According to ML-r²SCAN, the (101) surface plane of Ni6Pd2B [Pnnm, No. 58] has a vacuum work function of 4.75 eV.